Estimates, from a fitted model

For each compound: ML-estimated atomic volume Ω [Å³ per atom]; ML-estimated Young modulus [gigapascals]; ML-estimated highest phonon frequency [wavenumbers]; ML-estimated room-temperature thermal conductivity [W/(cm K)]
SrZn2WN4: 14.1, 132, 920, 0.039
CuEu4S2H6O14: 10.9, 84, 2100, 0.032
Cs2Gd2As2Se9: 31, 26.6, 300, 0.0065
C2O0.95F0.05N5 [P2_12_12_1]: 12.3, 15.7, 2700, 0.043
Y3Ni0.45Rh0.05SiS7: 20, 89, 540, 0.014
LaTa2AgS7: 21, 77, 410, 0.009
K3PbAgF8: 17.1, 37.0, 490, 0.010
Al2Ge3H3O12 [P2_1]: 11.0, 113, 2000, 0.044
CsTaBi2O6: 16.6, 98, 810, 0.009
KH5Br2O6F4: 12.9, 22.9, 1900, 0.009
CaCeBr4: 32, 29.6, 200, 0.009
CoSi4N6 [Pnnm]: 10.7, 301, 1100, 0.13
Cs2AlH5: 20, 24.3, 1600, 0.017
H4C2SeCl4O3: 16.5, 11.8, 3000, 0.013
Ba3CuTl2: 37, 27.3, 120, 0.028
rubidium aluminum molybdate: 16.7, 53, 1000, 0.026